These calculated values have been blurred a little, so none is exact

Q: What does approximate HSE06 give for a nearest-neighbor pair of Mg in place of one B atom and B substituting for N in h-BN (P63/mmc)?
A: The position of the 0/-1 level above the VBM is 2.99 eV.

Q: What does approximate HSE06 give for Sb on Si's site next to interstitial Si in silicon (remark: the host may rearrange around Sb_Si–Si_i(-1))?
A: The ε(0/-1) referenced to the valence band edge is 0.76 eV.

Task: estimate the approximate HSE06 result for the Mn_Ga-P_N complex in wurtzite GaN (P63mc).
Answer: pair binding energy at total charge -1 -0.26 eV

Task: estimate the approximate HSE06 result for the 1NN complex of substitutional Sn on the Hf site with a single F interstitial in monoclinic HfO2 (remark: Sn_Hf–F_i can rearrange into a lower defect).
Answer: (0/-1) level measured from the valence band maximum 1.36 eV

Q: What does approximate HSE06 give for Mg occupying one Ga site next to a single Cl atom replacing O in beta-Ga2O3 (C2/m)?
A: The complex binding energy, Cl_O(+1) + Mg_Ga(0) → Cl_O–Mg_Ga(+1) is 0.77 eV.

Q: What does approximate r2SCAN give for interstitial N diffusion in InP (F-43m) (zinc-blende, charge +1, unpaired electrons: 2) (remark: If the spin changes on the way, to 0 unpaired electrons, the barrier in r2SCAN could be as low as 1.08 eV; If the spin changes on the way, to 0 unpaired electrons, the barrier in HSE06 could be as low as 1.18 eV)?
A: The activation energy for migration (in all three dimensions) is 1.35 eV.

Task: estimate the approximate HSE06 result for Y at a Zr site in zircon, ZrSiO4.
Answer: ε(+1/0) measured down from the conduction band edge 6.24 eV

Task: estimate the approximate r2SCAN result for the C_O-V_O pair, q = 0 in litharge-type SnO.
Answer: activation energy for migration (within the (0 0 1) plane) 0.74 eV

Task: estimate the approximate HSE06 result for the Ge monovacancy directly beside P on the Ge sublattice in diamond-cubic Ge (Fd-3m).
Answer: charge-conserving binding energy for P_Ge(+1) + v_Ge(-3) → P_Ge–v_Ge(-2) 0.6 eV

Task: estimate the approximate HSE06 result for the F_O-V_O complex in α-quartz GeO2 (P3121).
Answer: binding energy for all-neutral constituents 0.47 eV

Task: estimate the approximate r2SCAN result for Mg substituting Ni and migrating via a Ni vacancy in NiSi (Pnma) (orthorhombic) (remark: 2 of the search's elastic bands or relaxations gave no result, which could hide a lower path).
Answer: kinetic barrier to long-range diffusion (along [0 1 0]) 2.98 eV

Task: estimate the approximate r2SCAN result for Ti(W) diffusing via V(W) in W (bcc).
Answer: migration barrier (in all three dimensions) 2.23 eV

Q: What does approximate HSE06 give for a Ga atom occupying a Si site paired with P substituting for Si in α-quartz SiO2 (P3221)?
A: The pair binding energy for a Fermi level at mid-gap is 1.7 eV.

Q: What does approximate HSE06 give for diffusing B interstitials [+1] in bulk 2H-MoS2?
A: The rate-limiting migration barrier (within the (0 0 1) plane) is 0.81 eV.

Task: estimate the approximate HSE06 result for the 1NN complex of substitutional Ta on the Zr site with Hf occupying one Zr site in m-ZrO2.
Answer: complex binding energy with E_F at the host's own trapped hole's level -0.07 eV

Q: What does approximate HSE06 give for aluminum replacing a silicon atom next to beryllium at a silicon site in 4H-SiC (remark: Al_Si–Be_Si(+1) may not be converged; at or just beyond a band edge in HSE06)?
A: The ε(+1/0) measured down from the conduction band edge is 2.67 eV.

Q: What does approximate r2SCAN give for the interstitial Mo atom [+6] in In2O3 (bixbyite) (remark: r2SCAN's barrier changed by -0.56 eV from the smaller supercell to the larger, so it may not be converged in the cell's size; In r2SCAN another form that isn't compact lies up to 0.7 eV below the one that the barrier counts from; The lowest form's or the saddle's largest moves, in the smaller cell and then in HSE06, add up to over 0.8 Å, so HSE06's value is less sure)?
A: The migration barrier (in all three dimensions) is 2.66 eV.

Task: estimate the approximate HSE06 result for a nearest-neighbor pair of scandium on the magnesium site and gallium replacing a magnesium atom in MgO (Fm-3m).
Answer: binding energy (positive if they attract) (Ga_Mg(-1) + Sc_Mg(0) → Ga_Mg–Sc_Mg(-1)) 0.72 eV

Task: estimate the approximate HSE06 result for Sc on Hf's site next to W on Hf's site in HfZrO4 (Pc) (an ordered alloy).
Answer: transition level above valence band (-1/-2) 5.28 eV

Q: What does approximate HSE06 give for a H_i interstitial beside a V_S vacancy in 2H-WS2 (P63/mmc)?
A: The binding energy associated with v_S(0) + H_i(0) → v_S–H_i(0) is 2.63 eV.

Q: What does approximate HSE06 give for the V_Si defect immediately neighbouring the H_i defect in zinc-blende SiGe (an ordered alloy)?
A: The -2/-3 ionization level above the VBM is 0.92 eV.

Q: What does approximate HSE06 give for the nearest-neighbour pair of the Al monovacancy and the Ga_Al substitutional defect in θ-Al2O3 (remark: Ga_Al–v_Al(-3) may not be converged; v_Al(-3) may not be converged)?
A: The fixed-charge binding energy for Ga_Al(0) + v_Al(-3) → Ga_Al–v_Al(-3) is -0.01 eV.

Q: What does approximate HSE06 give for H at an interstitial site in the first coordination shell of the Te monovacancy in zinc-blende CdTe?
A: The energy released by the reaction v_Te(+2) + H_i(+1) → v_Te–H_i(+3) is -0.77 eV.

Q: What does approximate r2SCAN give for vacancy-assisted Al on Ti sites (with V_Ti) [-5] in TiO2 (rutile) (remark: The guest and the vacancy have formal charges of one sign, so they may repel, and be kept together only by the definition)?
A: The kinetic barrier to long-range diffusion (in all three dimensions) is 1.64 eV.